Machine-learning estimates

Within ML-r2SCAN+rVV10, CaIn6GeBiSb4 (I-4m2) is found to have a plasma frequency of 2.6 eV.